Approximate values from a learned model for possibly hypothetical materials (not first-principles results).

ML-r²SCAN+rVV10 gives W$_{18}$CS$_{35}$ (P3m1) a mean κ$_{lat}$ at 300 K with no phonon–isotope scattering (r2SCAN phonon BTE) of 77 W/m-K.
ML-r²SCAN and r²SCAN+rVV10 predicts that InAl$_4$Se$_7$ (Pmn2$_1$) has a static k value of 9.
ML-DFT-HSE06 gives SrCaSbMoO$_6$ (P-1) an estimated band gap of 1.9 eV.
ML-DFT-r2SCAN gives the (210) facet of Ta$_3$PtGa$_2$C (Fd-3m) a WF of 4.2 eV.
ML-DFT-r2SCAN gives the (107) facet of Mn$_4$Au$_5$ (I4/mmm) a WF of 4.5 eV.
ML-DFT-r2SCAN gives a dilute Nb dopant in In (P6$_3$/mmc) a dissolution energy from the elemental solute of 1.4 eV.
ML-r²SCAN+rVV10 predicts that P-62m Pt2Ge(10-10) on R-3m RbTmS2(0001), fit 3 (remark: this method failed a lab check) has a separation work of 0.5 J m-2.
ML-DFT-r2SCAN gives the (210) facet of Sc$_2$TiAg$_9$Au$_3$ (C2) a WF of 4.2 eV.